Surrogate-model predictions

P-3m1 ZrTe2(0001) on Pm-3m NbRh3(111); ML-estimated r2SCAN+rVV10; work of separation 1.63 J/m²
P2/c ScNbO4(010) on Ia-3 In2O3(110); ML-estimated r2SCAN+rVV10; work of separation 1.3 J/m²
F$\bar{4}$3m BP (110) on F$\bar{4}$3m ThNiSn (110); ML-estimated r2SCAN+rVV10; work of separation 2.34 J/m²
Ce (111)/LaPO$_{4}$ (001) stack; ML-estimated r2SCAN+rVV10 (remark: this method failed a lab check: a work of adhesion's change between two substrates); work of separation 1.25 J/m²
F$\bar{4}$3m GaSb (110) on P4/nmm BaZrN$_{2}$ (001); ML-estimated r2SCAN+rVV10; work of separation 0.52 J/m²
Fm$\bar{3}$m Pb (110) on F$\bar{4}$3m CdSe (110); ML-estimated r2SCAN+rVV10 (remark: this method failed a lab check: work of separation); work of separation 0.53 J/m²
Fm$\bar{3}$m PtSn$_{2}$ (111) on Fm$\bar{3}$m HfN (100); ML-estimated r2SCAN+rVV10; work of separation 1.5 J/m²
I4/mcm CuAl2(110) on P6/mmm NdGa2(0001); ML-estimated r2SCAN+rVV10; work of separation 2.55 J/m²
P4/nmm SrHBr (001) on Pnnm In$_{4}$Se$_{3}$ (010); ML-estimated r2SCAN+rVV10; work of separation 0.22 J/m²
P$\bar{6}$m2 MoC (10$\bar{1}$0) on P4$_{1}$32 Nb$_{3}$Al$_{2}$C (100); ML-estimated r2SCAN+rVV10; work of separation 4.32 J/m²
Pm$\bar{3}$m SrMg (110) on C2/m Hf$_{2}$Te (100); ML-estimated r2SCAN+rVV10; work of separation 1.37 J/m²
Pnma TiSi (001) on Fm$\bar{3}$m Rb$_{2}$O (110); ML-estimated r2SCAN+rVV10 (remark: this method failed a lab check: work of separation); work of separation 1.54 J/m²
Pnnm CuSe$_{2}$ (001) on P6/mmm TaB$_{2}$ (10$\bar{1}$2); ML-estimated r2SCAN+rVV10; work of separation 3.21 J/m²
P2$_{1}$/m NbSe$_{3}$ (10$\bar{1}$) on I4/mmm MoSi$_{2}$ (001); ML-estimated r2SCAN+rVV10; work of separation 0.68 J/m²
Pnnm PtGe$_{2}$ (110) on Im$\bar{3}$m Ta (110); ML-estimated r2SCAN+rVV10; work of separation 3.6 J/m²
Pm$\bar{3}$m ScPt (110) on P$\bar{4}$m2 AlInAs$_{2}$ (112) [zincblende (110)]; ML-estimated r2SCAN+rVV10 (remark: this method failed a lab check: work of separation); work of separation 1.84 J/m²